ML-r²SCAN with HSE06's shift gives amorphous In$_{34.1}$Y$_{8.5}$O$_{44.2}$N$_{13.2}$ (remark: a learned potential made the glass; this method failed a lab check) a predicted Tauc gap of 2.05 eV.

ML-r2SCAN meta-GGA predicts that NaCa$_7$(O$_2$)$_8$ (space group P1) has a mean electron mass of 13.7 electron masses.

ML-r²SCAN+rVV10 predicts that amorphous Ge-Te-Sb-Si (27 at.% Te, 12 at.% Sb and 11 at.% Si, balance Ge) (remark: a learned potential made the glass) has a formation energy of 0.11 eV/atom.

ML-r2SCAN meta-GGA gives La$_9$Zr$_2$Ga$_3$Fe$_6$Sn$_9$ (space group C2/m) an energy of formation of -0.56 eV per atom.

ML-r²SCAN+U predicts that CoCaCrO4 (space group P4122) (at 300 K) has an isotopically pure lattice thermal conductivity of 10.6 W/(m K).

ML-r²SCAN+rVV10 predicts that the (0001) Cs$_2$Y$_2$S$_3$ surface (space group P-3m1) has a work function of 2.58 eV.

ML-r2SCAN meta-GGA predicts that Cd3Pb on amorphous ZrO2 (remark: a learned potential made the glass) has a unrelaxed work of separation of 0.41 J/m².

ML-r²SCAN+rVV10 with HSE06 band edges gives I41md NbP(101) on C2/c PrNbO4(010) (remark: this method failed a lab check; 4f levels left out) an electron barrier of 0.92 eV.

ML-r²SCAN+rVV10 predicts that trigonal calcium magnesium nitride (0001) deposited on monoclinic indium tantalate (110) (remark: this method failed a lab check) has a work of separation of 1.76 J/m².

ML-r²SCAN+rVV10 with HSE06 band edges predicts that a tetragonal CoPt(101)/orthorhombic zinc monoarsenide (001) Schottky contact (remark: this method failed a lab check) has an electron barrier of 0.75 eV.

ML-r²SCAN+rVV10 predicts that amorphous Al43Si41Zn16 oxide (remark: a learned potential made the glass) has a density of 2.99 g/cm³.

ML-r²SCAN+rVV10 with HSE06 band edges predicts that the single-layer hafnium diselenide/nickel(111) interface (remark: this method failed a lab check) has an electron barrier of 0.23 eV.